Estimates from a network trained on simulations for known or invented materials (not first-principles results):

We ran ML-r2SCAN+rVV10 on melt-quenched amorphous S0.38Ge0.34Se0.28 (remark: a learned potential made the glass) and found that its density is 3.37 g/cc. When the potassium europium beryllium fluoride KEuBeF6 in R-3m is calculated with ML-DFT (r2SCAN), the E_f is -3.65 eV/atom. When amorphous Fe80Nb12Ta8 is calculated with ML-DFT (r2SCAN) (remark: a learned potential made the glass), the density is 8.89 g/cc. We ran an ML model of a learned potential on melt-quenched amorphous Si0.62La0.2Sr0.18O1.72 and found that its density is 3.60 g/cc. We ran ML-DFT (r2SCAN) on Cu4BC3N2 in P4/mmm and found that its mean linear CTE at 300 K is 9.5 10⁻⁶/K. We ran ML-DFT (r2SCAN) on Cd2SeO5 (1 0 -1) in C2/m (from the bulk band edges) and found that its E_vac − E_VBM is 7.20 eV. When the Lu3Zn/a-Al2O3 interface, with 4.5 interfacial O atoms per nm² is calculated with ML-DFT (r2SCAN) (remark: a learned potential made the glass), the W_sep (unrelaxed) is 3.74 J m⁻². We ran ML-DFT (r2SCAN) on the (1 1 -2) face of barium molybdenum nitride BaMoN3 in C2/m and found that its specific surface energy is 0.61 J m⁻². We ran ML-DFT (r2SCAN) on intermetallic Hf2AlGa2 in P3m1 and found that its ωp is 3.52 eV. When the interface between Os (0001) and BeO (10−10) is calculated with ML-r2SCAN+rVV10 with HSE06 band edges, the electron injection barrier is 5.64 eV. When melt-quenched amorphous Ba0.46In0.36W0.18O1.54 is calculated with ML-r2SCAN+rVV10 (remark: a learned potential made the glass), the energy of formation ΔEf is -2.49 eV/atom. When Li at the Cd position in ordered Cd0.5Zn0.5Se in I-42d (at the chemical potential limit most favorable to the defect) is calculated with ML-r2SCAN+rVV10 with HSE06 band edges (remark: further charges may be stable), the formation energy for EF in the middle of the band gap is 0.14 eV. We ran ML-r2SCAN+rVV10 on PtSb3 in Pnma (remark: without LO-TO splitting) and found that its ω_max(Γ) is 185 cm-1. When PbY2Si2S8 in Cc is calculated with ML-DFT (r2SCAN), the shear modulus of elasticity is 18.2 GPa. When CaGe24H2N32 in Pm is calculated with ML-DFT (r2SCAN), the electronic dielectric constant is 4.85. We ran ML-r2SCAN+rVV10 with HSE06 band edges on the interface between RuAl (110) and β-gallia-structured Ga2O3 (100) and found that its electron injection barrier is 0.32 eV. When Bi4Sn3O12 in Pc is calculated with ML-r2SCAN+U, the shear modulus of elasticity is 57 GPa. When amorphous La48Al30Si22 oxide is calculated with ML-hybrid DFT (HSE06) (remark: a learned potential made the glass), the predicted gap with tail states is 5.43 eV. We ran ML-r2SCAN+U on the strontium titanium rhenium oxide Sr2TiReO6 in P2_1/m and found that its CBM effective mass is 1.03 m_e. When intermetallic Mg3Mo2In6 in Pmmn is calculated with ML-DFT-PBEsol, the bulk modulus B0 is 74 GPa. We ran ML-DFT (r2SCAN) on the AlN (000-1)–TaMoN interface and found that its interfacial energy is 0.70 J m⁻². We ran ML-DFT (r2SCAN) on a neutral C-site vacancy in scandium nickel carbide Sc3NiC4 in Immm (C-rich) and found that its E_f is 1.59 eV. When intermetallic Hf3CoPd2Al3 (10-10) in P-62m is calculated with ML-DFT (r2SCAN), the specific surface energy is 2.09 J m⁻². When Ba2VCu2MoO12 in P42/mnm is calculated with ML-r2SCAN, quasi-harmonic to first order, the mean linear thermal expansion coefficient at 300 K from r2SCAN is 11.6 10⁻⁶/K.